WGa15Si8Bi8 (#5) was studied in ML-r2SCAN+rVV10, where its estimated electronic band gap equals 0.00 eV.